Output of a DFT surrogate for materials that may not exist (not first-principles results)

compound; symmetry; system; method; surface energy [J/m²]
Ni1 Pd4 Zn1; #123; (1 0 5) surface plane; ML-r²SCAN+rVV10; 1.86